a-Hf–La–Al–O (21.1 at.% Hf, 9.7 at.% La, 5 at.% Al and 64.2 at.% O) by ML-r2SCAN+rVV10 (remark: a learned potential made the glass) => density (d) 7.78 g/cm³
ScSiB in P-6m2, neutral B vacancy, B-rich by ML-r²SCAN => energy of formation 2.05 eV